Estimates, from a fitted model

For each compound: ML-estimated formation enthalpy [eV/atom]; ML-estimated polycrystalline bulk modulus [GPa]
Cs2Ta | 0.28, 9.5
CsPt13 | 0.02, 213
PrAu3F12 | -1.87, 24.1
BaAl2Pt9 | -0.63, 192
CdO16S3Te3 | -1.34, 38.5
Y0.7Yb0.3B6.09 (Pm-3m) | -0.45, 164
K5Sn2F9 | -2.75, 23.0
Cu3PdSe2 | -0.21, 86
Zn0.97Mo0.03O | -1.80, 142
SmCo0.92Zn0.08S2.982 | -1.43, 85
VO3 | -2.12, 51
Gd3CoInTe7 | -1.08, 41.3
YHfIn9Ni2 | -0.34, 80
Cs2RbLaCl6 | -2.45, 15.4
La2Hf2Ge2O11 | -3.21, 138
Cs6Ho21Se34Br | -2.05, 39.3